SrAl(BO₃)F₂ (P6₃/m, hexagonal) | ML-DFT-r2SCAN | ε_inf: 2.53